Within ML-r2SCAN meta-GGA, copper indium sulfide (Cu3In2S2) (R-3m, #166) is found to have a solar absorptance αs (opaque) of 52.2 %.
strontium zinc antimonide (SrZnSb) (P-6m2, #187) was studied in ML-r2SCAN+rVV10, where its solar absorptance αs (opaque) equals 60.4 %.
Ta4La4AcSi3C4 (P-6m2, #187) was studied in ML-r2SCAN meta-GGA, where its solar absorptance αs (opaque) equals 48.8 %.
ordered CuSe0.5S0.5 (R3m, #160) was studied in ML-r2SCAN meta-GGA, where its solar absorptance αs (opaque) equals 29.5 %.
Within ML-r2SCAN meta-GGA, LaCu2GaP (I4mm) is found to have a solar absorptance αs (opaque) of 48.0 %.
intermetallic Zn3InGa2 (C2/m, #12) was studied in ML-r2SCAN meta-GGA, where its solar absorptance αs (opaque) equals 17.1 %.
V7Hf2Ge6C3 (P4/mnc, #128) was studied in ML-r2SCAN meta-GGA, where its solar absorptance αs (opaque) equals 44.9 %.
AuTi4C2Sb (P-6m2, #187) was studied in ML-r2SCAN meta-GGA, where its solar absorptance αs (opaque) equals 42.1 %.
Ba2Pt4ZnIn3 (P-4m2) was studied in ML-r2SCAN meta-GGA, where its solar absorptance αs (opaque) equals 37.2 %.
HfPdNi6 (P4/mmm) was studied in ML-r2SCAN meta-GGA, where its solar absorptance αs (opaque) equals 36.1 %.
Within ML-r2SCAN meta-GGA, intermetallic Ir2CuGa (Fm-3m, #225) is found to have a solar absorptance αs (opaque) of 36.7 %.
vanadium gallium carbide (V10Ga6C) (P-31m, #162) was studied in ML-r2SCAN meta-GGA, where its solar absorptance αs (opaque) equals 43.6 %.
Th2ZrSc12C8 (Cmcm) was studied in ML-r2SCAN meta-GGA, where its solar absorptance αs (opaque) equals 55.7 %.
strontium zinc silicide (Sr2Zn3Si) (Fmmm, #69) was studied in ML-r2SCAN meta-GGA, where its solar absorptance αs (opaque) equals 41.7 %.
ZrS5P (P4/mmm, #123) was studied in ML-r2SCAN meta-GGA, where its solar absorptance αs (opaque) equals 71.7 %.
intermetallic Ti2RhPt5 (Pbam, #55) was studied in ML-r2SCAN meta-GGA, where its solar absorptance αs (opaque) equals 38.3 %.